crystal & space group & method & valence-band separation E$_{v1}$ − E$_{v2}$ within the VBM spin channel [eV] \\
\hline
cubic CoTiF$_{6}$ & Fm$\bar{3}$m & ML-r²SCAN+U & 0.00 \\
rhombohedral K$_{3}$La$_{3}$RuO$_{8}$ & R$\bar{3}$m & ML-DFT-r2SCAN & 0.61 \\
monoclinic Ca$_{2}$FeCr$_{2}$Ge$_{3}$O$_{13}$ & P2$_{1}$/m & ML-r²SCAN+U & 0.00 \\
monoclinic Li$_{10}$V$_{16}$Cr$_{3}$GaO$_{32}$ & C2 & ML-r²SCAN+U & 0.02 \\